Q: What does ML-r2SCAN meta-GGA give for the (103) surface of Ca3Mg2In5Sn5Ir5 (I4/mmm)?
A: The workfunction is 3.7 eV.

Task: estimate the ML-r²SCAN+rVV10 result for glassy In₁₆Ge₅Ag₁₁Se₆₈ (remark: a learned potential made the glass).
Answer: modulus of elasticity 27 GPa

Task: estimate the ML model of a learned potential result for glassy Sb₂₀Ge₁₁As₂₂Te₃₀Se₁₇.
Answer: volumetric mass density 5.3 g/cc

Q: What does ML-r2SCAN meta-GGA give for a (112̄0) slab of InSiPSe (R3m)?
A: The r²SCAN adsorption energy of COOH is -1.2 eV.

Task: estimate the ML-r2SCAN meta-GGA result for the (Pd_Fe + Fe_Pd) defect complex in FePdSb₆ (C2/m) (charge: 0).
Answer: ΔE for site exchange of a nearby atom pair 1.2 eV

Q: What does ML-r²SCAN+rVV10 with HSE06 band edges give for Ga(010) on Mg-ended KMgF3(001) (cubic perovskite structure)?
A: The n-type Schottky barrier is 5.2 eV.

Q: What does ML-HSE06 on a learned potential's paths give for vacancy-mediated Zn self-diffusion in ordered Cd₀.₂₅Zn₀.₇₅Se (P4̄3m) (ion charge: 2, path: the easiest)?
A: The migration barrier E_m is 1.2 eV.

Q: What does ML-r2SCAN meta-GGA give for Sr₂Pt₄ZnIn₃ (P4̄m2)?
A: The unscreened plasma frequency is 4.6 eV.